Estimates for ideal, clean interfaces

| Crystal | Theory | Work per unit area to separate the interface into two free surfaces [J/m²] |
|---|---|---|
| trigonal TiSe2 (0001)/orthorhombic Zr2Se (010) | ML-predicted r2SCAN+rVV10 | 2 |
| hexagonal TaB2 (10-11)/tetragonal Y2BiO2 (101) | ML-predicted r2SCAN+rVV10 | 1.3 |